Surrogate-model predictions

zinc blende BN, Ge-Li pair (Ge_B–Liᵢ); ML-estimated hybrid DFT (HSE06) (remark: shallow levels aren't counted); transition level (2+/0) above Ev: 3.99 eV
alpha-Al₂O₃ (space group R3̄c, no. 167), C-Ni pair (C_Al–Niᵢ); ML-predicted hybrid DFT (HSE06) (remark: shallow levels aren't counted); transition level (4+/3+) above Ev: 0.38 eV
rock salt MgO, Be-Na pair (Be_Mg–Na_Mg); ML-predicted hybrid DFT (HSE06) (remark: shallow levels aren't counted); donor level (+/0) above Ev: 0.13 eV
zinc blende CdTe (space group F4̄3m, no. 216), Ag-vacancy pair (Ag_Cd–V_Cd); ML-predicted hybrid DFT (HSE06) (remark: shallow levels aren't counted); double acceptor level (-/2-) above Ev: 0.92 eV